Estimates, from a fitted model

For each compound: ML-estimated longitudinal sound velocity [mm/μs]; ML-estimated enthalpy of formation from the elements [eV per atom]; ML-estimated θ_D [K]
NiMgCe4 | 2.98 -0.21 160
AgTl2La2Te2F5 | 3.19 -2.52 190
Nb2Be24Sm | 9.2 -0.18 830
tetragonal Rh2Cr0.97Mo0.03O6 (P42/mnm, tetragonal) | 6.7 -1.23 460
tetragonal BaCo0.2Ni1.8As2 (I4/mmm, tetragonal) | 4.02 -0.70 250
La2GeAs | 4.18 -1.29 260
MnMoSc | 5.5 -0.10 370
ordered Hf0.5Ti1.5Si0.5Ge0.5C2 | 6.9 -0.66 540
CoHfAs | 5.0 -0.85 370
ZnMgPO5H | 6.6 -2.39 530
Zn0.89Fe0.11Se | 4.26 -0.80 260
Zr2SiC | 7.1 -0.94 530
ZnTi2C | 7.0 -0.62 540
ordered In1.75Al0.25Se3 | 3.07 -0.70 190
W3BeCs4O12 | 3.06 -2.41 210
ErSn0.89Ge1.11 | 3.99 -0.65 260
Cd0.95Hg0.05Se | 3.59 -0.70 180
In5O8 | 6.0 -1.92 420
lutetium bromide (LuBr3) | 2.47 -2.12 140
Pt2CdHo6 | 3.31 -0.78 190
K2.96Tl0.04SbSe4 | 2.53 -0.96 150
AlNb2P | 6.8 -0.74 480
Ag2S0.96Se0.04 | 3.07 -0.12 150
TiGeTe3 | 3.03 -0.51 190